BeCd₂Se₃ [Cmc2₁] by ML-r2SCAN+rVV10 → predicted band gap with spin-orbit coupling 1.73 eV
CeSrK₂Se₄ [P2/m] by ML-r2SCAN+rVV10 → distance to the next valence band 0.101 eV
Cs₂Ru₃S₂ [R3̄m] by ML-r2SCAN → interband ε2 (3 eV) 9.0
CaRa₃Ba₂Te₆ [C2/m] by ML-HSE06 → reflectance below the gap 0.156